Output of a DFT surrogate for possibly hypothetical materials (not calculations)

1. Cmc2$_1$ Cs$_2$Se$_3$(010) deposited on R$\bar{3}$m RbHoO$_2$(10$\bar{1}$4): ML-r2SCAN+rVV10 (remark: this method failed a lab check) ideal work of separation (W$_{sep}$) 0.36 J/m2
2. P4/nmm HfSiS(001) deposited on P6$_3$/mmc V$_2$AlC(0001): ML-r2SCAN+rVV10 (remark: this method failed a lab check) ideal work of separation (W$_{sep}$) 2.81 J/m2